Estimates from a network trained on simulations for possibly hypothetical materials (not calculations)

[ML-r2SCAN] Au₂BaInZn (space group Imm2): colour CIELAB (L*) = 85.2
[ML-r2SCAN] MgNiZr2 (space group R-3m): colour CIELAB (L*) = 78.2
[ML-r2SCAN] AgAl₄Ga (space group P2/c): colour CIELAB (L*) = 94.3
[ML-r2SCAN] AuRh₃Sn₂ (space group P3̄m1): colour CIELAB (L*) = 76.7
[ML-r2SCAN+rVV10] SbSeTl₂ (space group Pmmn): colour CIELAB (L*) = 76.6
[ML-r2SCAN+rVV10] AuBi₂HfS₄ (space group I4/mmm): colour CIELAB (L*) = 70.1
[ML-r2SCAN] C₂Ti₃ (space group R3̄c): colour CIELAB (L*) = 73.1
[ML-r2SCAN] ErPt₂Si₂ (space group I4/mmm): colour CIELAB (L*) = 75.7
[ML-r2SCAN] LaRh2Ge2 (space group I4/mmm): colour CIELAB (L*) = 73.2
[ML-r2SCAN] Y2Cu2Ga3 (space group R-3m): colour CIELAB (L*) = 77.0
[ML-r2SCAN] AsGa₂Ta₅ (space group Amm2): colour CIELAB (L*) = 77.4
[ML-r2SCAN] CuNdZn₃ (space group Immm): colour CIELAB (L*) = 81.2
[ML-r2SCAN] Al₄B₄Fe₁₄Ge (space group Immm): colour CIELAB (L*) = 77.4
[ML-r2SCAN] Au₈GeIn₂ (space group C2/m): colour CIELAB (L*) = 88.8
[ML-r2SCAN] Ta3Hf3GeAs2 (space group P-62m): colour CIELAB (L*) = 80.0
[ML-r2SCAN] Cu₃Hf₄Mg₄NiRh₄ (space group Fm3̄m): colour CIELAB (L*) = 69.8
[ML-r2SCAN] Mo₄Nb₅Rh (space group P4/mmm): colour CIELAB (L*) = 82.2
[ML-r2SCAN] Cu₅HfPt₆ (space group Cmmm): colour CIELAB (L*) = 79.9
[ML-r2SCAN] CaRh₂Sc (space group P4/mmm): colour CIELAB (L*) = 75.5
[ML-r2SCAN+rVV10] Bi₃₀GeIn₃₂Te (space group Pmm2): colour CIELAB (L*) = 85.6
[ML-r2SCAN+rVV10] IrO₅Ta (space group Cmmm): colour CIELAB (L*) = 53.7
[ML-r2SCAN] AlP₂Ti₆ (space group P6̄2m): colour CIELAB (L*) = 75.9
[ML-r2SCAN] CaPtRhSi₂ (space group I4̄m2): colour CIELAB (L*) = 77.2
[ML-r2SCAN] CuGaSr₂ (space group P2₁/m): colour CIELAB (L*) = 77.6